| formula | functional | remark | effective work function [eV] |
|---|---|---|---|
| IrZn/amorphous HfO2 stack, with 4.5 O/nm² at the interface | ML-r2SCAN | a learned potential made the glass; this method failed a lab check | 4.86 |
| crystalline IrRu/amorphous ZrO2 stack, with 2 O/nm² at the interface | ML-r2SCAN | a learned potential made the glass; this method failed a lab check | 4.98 |
| La3Ni/amorphous Al2O3 stack | ML-r2SCAN | a learned potential made the glass; this method failed a lab check | 3.39 |
| crystalline AlRh/amorphous HfSiO4 stack | ML-r2SCAN | a learned potential made the glass; this method failed a lab check | 4.51 |
| VZn on amorphous Al2O3 | ML-r2SCAN | a learned potential made the glass; this method failed a lab check | 3.88 |
| Al3Mo/amorphous SiO2 stack | ML-r2SCAN | a learned potential made the glass; this method failed a lab check | 4.00 |
| largely disordered Cu3Sb/amorphous ZrO2 stack | ML-r2SCAN | a learned potential made the glass; this method failed a lab check | 4.28 |
| AgAl on amorphous HfO2 | ML-r2SCAN | a learned potential made the glass; this method failed a lab check | 3.52 |
| Ba3Zr on amorphous SiO2 | ML-r2SCAN | a learned potential made the glass; this method failed a lab check | 2.82 |
| crystalline Zr3Tl on amorphous ZrO2 | ML-r2SCAN | a learned potential made the glass; this method failed a lab check | 3.60 |
| Zr3Mg on amorphous SiO2 | ML-r2SCAN | a learned potential made the glass; this method failed a lab check | 3.41 |
| Mo3Pb/amorphous HfSiO4 stack, with 7 O/nm² at the interface | ML-r2SCAN | a learned potential made the glass; this method failed a lab check | 4.89 |
| crystalline BaC/amorphous Al2O3 stack, with 4.5 O/nm² at the interface | ML-r2SCAN | a learned potential made the glass; this method failed a lab check | 3.27 |
| Mo3Au/amorphous SiO2 stack | ML-r2SCAN | a learned potential made the glass; this method failed a lab check | 4.26 |
| largely disordered HfGa/amorphous HfO2 stack | ML-r2SCAN | a learned potential made the glass; this method failed a lab check | 3.64 |
| Os3Y/amorphous ZrO2 stack | ML-r2SCAN | a learned potential made the glass; this method failed a lab check | 3.75 |
| Zr3Zn/amorphous ZrO2 stack | ML-r2SCAN | a learned potential made the glass; this method failed a lab check | 3.72 |
| Fe3Ta/amorphous SiO2 stack | ML-r2SCAN | a learned potential made the glass; this method failed a lab check | 4.13 |
| In3Cu/amorphous ZrO2 stack | ML-r2SCAN | a learned potential made the glass; this method failed a lab check | 4.03 |
| Ru3Al on amorphous HfSiO4 | ML-r2SCAN | a learned potential made the glass; this method failed a lab check | 4.48 |
| CoV on amorphous Al2O3 | ML-r2SCAN | a learned potential made the glass; this method failed a lab check | 4.04 |
| crystalline TaSi/amorphous Al2O3 stack, with 4.5 O/nm² at the interface | ML-r2SCAN | a learned potential made the glass; this method failed a lab check | 4.64 |
| Sc3Ir/amorphous SiO2 stack | ML-r2SCAN | a learned potential made the glass; this method failed a lab check | 3.29 |
| crystalline WCoN2/amorphous HfO2 stack | ML-r2SCAN | a learned potential made the glass; this method failed a lab check | 4.24 |
| crystalline Sc/amorphous ZrO2 stack | ML-r2SCAN | a learned potential made the glass; this method failed a lab check | 3.49 |
| largely disordered TiZr on amorphous Al2O3 with 7 O/nm² between them | ML-r2SCAN | a learned potential made the glass; this method failed a lab check | 3.43 |
| crystalline Nb3Ru/amorphous ZrO2 stack, with 2 O/nm² at the interface | ML-r2SCAN | a learned potential made the glass; this method failed a lab check | 3.84 |
| InTi/amorphous ZrO2 stack | ML-r2SCAN | a learned potential made the glass; this method failed a lab check | 3.83 |
| largely disordered AlY on amorphous ZrO2 | ML-r2SCAN | a learned potential made the glass; this method failed a lab check | 3.53 |
| largely disordered BeZr/amorphous Al2O3 stack | ML-r2SCAN | a learned potential made the glass; this method failed a lab check | 3.58 |
| SnTa/amorphous SiO2 stack | ML-r2SCAN | a learned potential made the glass; this method failed a lab check | 4.47 |
| crystalline HfYN2 on amorphous ZrO2 with 7 O/nm² between them | ML-r2SCAN | a learned potential made the glass; this method failed a lab check | 3.64 |